Task: estimate the ML-r2SCAN+rVV10 result for cubic Ba₃Sb in No. 223.
Answer: bulk modulus 18.2 GPa

Task: estimate the ML-r2SCAN result for orthorhombic PaPt₂Sn in No. 57.
Answer: bulk modulus 147 GPa

Task: estimate the ML-r2SCAN result for tetragonal V₅Cr₄Pd in No. 123.
Answer: bulk modulus 133 GPa

Task: estimate the ML-r2SCAN+U result for orthorhombic MgTa₆O₁₆ in No. 25.
Answer: bulk modulus 203 GPa

Task: estimate the ML-PBEsol result for orthorhombic SbYGe₂ in No. 31.
Answer: bulk modulus 70 GPa

Q: What does ML-r2SCAN give for tetragonal Ga₆Ge₇Mo₇Rh₁₅ in No. 85?
A: The bulk modulus is 225 GPa.

Q: What does ML-r2SCAN give for hexagonal ThFe₃Co₂ in No. 191?
A: The bulk modulus is 138 GPa.

Q: What does ML-r2SCAN give for monoclinic Ca₄Y₂HfBi₄O₅ in No. 14?
A: The bulk modulus is 57 GPa.

Task: estimate the ML-r2SCAN result for monoclinic Tm₅GeTe₅ in No. 12.
Answer: bulk modulus 56 GPa

Q: What does ML-r2SCAN+U give for monoclinic NaDyMnWO₆ in No. 4?
A: The bulk modulus is 133 GPa.

Q: What does ML-r2SCAN+rVV10 give for trigonal La₃Co₂S in No. 164?
A: The bulk modulus is 56 GPa.

Q: What does ML-r2SCAN give for orthorhombic Nb₅Si₄ in No. 62?
A: The bulk modulus is 194 GPa.